ML estimates for materials that may not exist.

Formula & Symmetry & Functional & Imaginary part of the dielectric constant due to interband transitions at 2 eV \\
\hline
Sc$_6$TeSb$_3$C$_2$ & C2/m, monoclinic & ML-r2SCAN & 14 \\